ML-r2SCAN+rVV10 gives glassy Ta0.95B0.05O2.45 (remark: a learned potential made the glass) a density of 7.27 g/cm3.
ML-r²SCAN predicts that melt-quenched amorphous Co0.68Hf0.17B0.15 (remark: a learned potential made the glass) has a density of 10.30 g/cm3.
ML-r2SCAN+rVV10 gives glassy Ga0.44As0.2Se0.36 (remark: a learned potential made the glass) a density of 4.95 g/cm3.
ML-r2SCAN+rVV10 predicts that amorphous Sr70Si30 oxynitride with 17% N (remark: a learned potential made the glass) has a density of 4.15 g/cm3.
ML-r2SCAN+rVV10 predicts that glassy Zr0.56In0.26Si0.18O1.87 (remark: a learned potential made the glass) has a density of 5.25 g/cm3.
ML-r²SCAN gives amorphous Co45Ta13Fe32B10 (remark: a learned potential made the glass) a density of 9.92 g/cm3.
ML-r2SCAN+rVV10 predicts that amorphous Al65Nb20Sb15 oxide (remark: a learned potential made the glass) has a density of 4.17 g/cm3.
ML-r2SCAN+rVV10 predicts that amorphous Si67Co33 oxide (remark: a learned potential made the glass) has a density of 2.83 g/cm3.
ML-r2SCAN+rVV10 gives glassy Si0.64Ca0.28Zr0.08O1.72 (remark: a learned potential made the glass) a density of 2.80 g/cm3.
ML-r2SCAN+rVV10 predicts that amorphous Si52La40Cu8 oxide (remark: a learned potential made the glass) has a density of 4.45 g/cm3.
ML-r2SCAN+rVV10 gives glassy Sn0.61Zr0.39O2 (remark: a learned potential made the glass) a density of 6.11 g/cm3.
ML-r2SCAN+rVV10 gives glassy zirconium silicon oxynitride (Si/(Zr+Si) = 0.43, N/(N+O) = 0.51) (remark: a learned potential made the glass) a density of 4.54 g/cm3.
ML-r2SCAN+rVV10 gives amorphous Y39As7Te35Se19 (remark: a learned potential made the glass) a density of 5.36 g/cm3.
ML-r2SCAN+rVV10 predicts that glassy Hf0.47Al0.22Ta0.16Y0.15O1.895 (remark: a learned potential made the glass) has a density of 7.58 g/cm3.
ML-r2SCAN+rVV10 gives glassy Si0.86Hf0.14O2 (remark: a learned potential made the glass) a density of 3.00 g/cm3.
ML-r2SCAN+rVV10 predicts that amorphous Sn42Ge40Ga18 oxide (remark: a learned potential made the glass) has a density of 5.44 g/cm3.
ML-r2SCAN+rVV10 predicts that glassy Hf0.48Mg0.3Sn0.22O1.7 (remark: a learned potential made the glass) has a density of 7.38 g/cm3.
ML-r²SCAN predicts that melt-quenched amorphous Ir0.73Cr0.07B0.2 (remark: a learned potential made the glass) has a density of 15.77 g/cm3.
ML-r2SCAN+rVV10 predicts that amorphous Si45B37Co11Al7 oxide (remark: a learned potential made the glass) has a density of 2.31 g/cm3.
ML-r2SCAN+rVV10 predicts that glassy Ge0.12Si0.45As0.43 (remark: a learned potential made the glass) has a density of 4.02 g/cm3.
ML-r2SCAN+rVV10 gives glassy Si0.66B0.23Zn0.11O1.775 (remark: a learned potential made the glass) a density of 2.35 g/cm3.
ML-r2SCAN+rVV10 predicts that glassy aluminum hafnium strontium oxynitride (Hf/(Al+Hf+Sr) = 0.13, Sr/(Al+Hf+Sr) = 0.05, N/(N+O) = 0.07) (remark: a learned potential made the glass) has a density of 4.29 g/cm3.
ML-r²SCAN predicts that melt-quenched amorphous W0.71Fe0.29 (remark: a learned potential made the glass) has a density of 16.26 g/cm3.
ML-r2SCAN+rVV10 predicts that glassy La0.68Zr0.28Si0.04O1.66 (remark: a learned potential made the glass) has a density of 5.94 g/cm3.
ML-r²SCAN predicts that melt-quenched amorphous Fe0.84Ta0.05B0.11 (remark: a learned potential made the glass) has a density of 8.24 g/cm3.
ML-r2SCAN+rVV10 predicts that amorphous Sb65Al12Te23 (remark: a learned potential made the glass) has a density of 5.77 g/cm3.
ML-r2SCAN+rVV10 gives glassy silicon aluminum lanthanum oxynitride (Al/(Si+Al+La) = 0.31, La/(Si+Al+La) = 0.26, N/(N+O) = 0.37) (remark: a learned potential made the glass) a density of 4.07 g/cm3.
ML-r2SCAN+rVV10 gives amorphous Si45P31B24 oxide (remark: a learned potential made the glass) a density of 2.26 g/cm3.
ML-r2SCAN+rVV10 predicts that glassy Ti0.77Hf0.12Bi0.11O1.94 (remark: a learned potential made the glass) has a density of 5.35 g/cm3.
ML-r²SCAN predicts that amorphous Ni–Nb–Mo (62 at.% Ni, 24 at.% Nb and 14 at.% Mo) (remark: a learned potential made the glass) has a density of 9.18 g/cm3.
ML-r2SCAN+rVV10 gives glassy Ga0.37Zn0.24Sn0.23In0.16O1.495 (remark: a learned potential made the glass) a density of 6.00 g/cm3.
ML-r²SCAN predicts that melt-quenched amorphous Ni0.63In0.37 (remark: a learned potential made the glass) has a density of 8.86 g/cm3.